# Surrogate-model predictions for possibly hypothetical materials (not first-principles results)

ML-r²SCAN+rVV10 with HSE06 band edges predicts that a cubic Cu3NbS4(110)/trigonal Ac2O3(0001) heterostructure has a VBO (Cu3NbS4 − Ac2O3) of 0.93 eV.
ML-r²SCAN+rVV10 with HSE06 band edges gives a tetragonal AlInP2(100) [zincblende (110)]/cubic LiZnP(110) heterostructure a VBO (AlInP2 − LiZnP) of -0.43 eV.
ML-r²SCAN+rVV10 with HSE06 band edges gives an orthorhombic TlAgTe(101)/tetragonal CuGaS2(101) heterostructure a VBO (TlAgTe − CuGaS2) of 0.48 eV.
ML-r²SCAN+rVV10 with HSE06 band edges predicts that a trigonal Mg3Nb6O11(0001)/cubic KCl(100) heterostructure has a VBO (Mg3Nb6O11 − KCl) of 4.65 eV.
ML-r²SCAN+rVV10 with HSE06 band edges predicts that a trigonal BaMg2Sb2(0001)/cubic MgSe(100) heterostructure, coincidence cell 2 has a VBO (BaMg2Sb2 − MgSe) of 1.33 eV.
ML-r²SCAN+rVV10 with HSE06 band edges gives a tetragonal ZnSnAs2(101)/orthorhombic FeSe2(101) heterostructure a VBO (ZnSnAs2 − FeSe2) of 0.46 eV.
ML-r²SCAN+rVV10 with HSE06 band edges gives a cubic AlSb(110)/rhombohedral MgTiO3(01-12) heterostructure, coincidence cell 2 a VBO (AlSb − MgTiO3) of 3.91 eV.
ML-r²SCAN+rVV10 with HSE06 band edges gives a rhombohedral CsGeI3(11-20)/tetragonal ZnSnSb2(110) heterostructure a VBO (CsGeI3 − ZnSnSb2) of -0.67 eV.
ML-r²SCAN+rVV10 with HSE06 band edges predicts that a hexagonal BeO(11-20)/monoclinic ZrMo2O8(20-1) heterostructure has a VBO (BeO − ZrMo2O8) of 0.45 eV.
ML-r²SCAN+rVV10 with HSE06 band edges gives P21/m ZrSe3(001) on P-3m1 Ge2Sb2Te5(0001) a VBO (ZrSe3 − Ge2Sb2Te5) of -0.84 eV.
ML-r²SCAN+rVV10 with HSE06 band edges predicts that a cubic Ca3BiN(110)/trigonal GeO2(10-11) heterostructure has a VBO (Ca3BiN − GeO2) of 4.92 eV.
ML-r²SCAN+rVV10 with HSE06 band edges gives a rhombohedral SrCN2(11-20)/cubic CaS(100) heterostructure a VBO (SrCN2 − CaS) of -0.53 eV.